Surrogate-model predictions

trigonal Ta₂C (0001) on tetragonal VNi₃ (101) by surrogate r2SCAN+rVV10 -> work of separation per unit area 5.55 J/m2